| formula | space group | case | theory | remark | result |
|---|---|---|---|---|---|
| amorphous SiO2/HfO2 stack with an oxide layer whose cations are 75% boron and 25% samarium | - | - | ML-DFT-r2SCAN | a learned potential made the glass; this method failed a lab check; the HfO2 is largely crystalline | threshold shift -0.273 V |
| Ru4Si3(001)/Ho2O3(110) stack | - | - | ML-r2SCAN+rVV10 | this method failed a lab check | work of separation 1.77 J/m² |
| PbAs2Se4 homobilayer | - | - | ML-r2SCAN+rVV10 | this method failed a lab check | work of separation 0.323 J/m² |
| In0.375Al0.625P0.9375Sb0.0625/InxGa1−xAs (x = 0.875) on InP(001) | - | - | ML-HSE06 with spin–orbit coupling | this method failed a lab check | hole barrier from the first layer into the second -0.46 eV |
| glassy Hf0.41Te0.33Ga0.21Zr0.05OxNy (N/(N+O) = 0.34) | - | - | ML-r2SCAN with HSE06's shift | a learned potential made the glass; this method failed a lab check | predicted Tauc gap 3.06 eV |
| BiOCl monolayer/Mo(111) | - | - | ML-r2SCAN+rVV10 with HSE06 band edges | this method failed a lab check | electron barrier -0.55 eV |
| P impurity in Pd at T = 650 K | - | - | ML-DFT-r2SCAN | - | free energy of segregation to grain boundaries -1.28 eV |
| monoclinic PdNi3Ge2 | C2/m, #12 | (11-3) facet | ML-RPBE | - | adsorption energy of O by RPBE 0.61 eV |